Approximate values: calculated results with some random noise added.

The table lists the approximate HSE06 + spin-orbit coupling valence band offset ΔE$_v$ (positive if lower in Al$_{0.9375}$Ga$_{0.0625}$As) for the interface of Al$_x$Ga$_{1-x}$As (x = 0.8125) with Al$_x$Ga$_{1-x}$As (x = 0.9375), pseudomorphic on GaAs(001) as about 0.11 eV.
At the approximate r²SCAN level, the highest saddle-point energy for solute jumps for vacancy-mediated calcium diffusion on the zinc sublattice in zinc-blende ZnTe (F-43m, 2- charge state) is 0.28 eV.
For P21/c CaTiSiO5(100) on Cmcm BaPdS2(010), the conduction band offset ΔE$_c$ (positive if lower in BaPdS$_2$) expected from approximate r²SCAN+rVV10 with HSE06 band edges is -0.08 eV.
The value we adopt for the approximate r²SCAN with HSE06 band edges p-type Schottky barrier height of Ti2AlN on H-terminated diamond(110) (remark: this method failed its lab check) is about 0.17 eV.
Method: approximate HSE06 + spin-orbit coupling; property: valence band offset ΔE$_v$ (positive if lower in Hg$_{0.5625}$Zn$_{0.375}$Mg$_{0.0625}$S); structure: the interface of ZnS$_{1-x}$Se$_x$ (x = 0.8125) with Hg$_{0.5625}$Zn$_{0.375}$Mg$_{0.0625}$S, pseudomorphic on GaAs(001); value: about 0.4 eV.
If approximate r²SCAN is used for an interfacial C_Ge or C_Si defect in the Ge/Si(110) heterostructure (0.8×10¹⁴ per cm²), the resulting ΔE$_{seg}$ (bulk Ge → interface) is -0.27 eV.
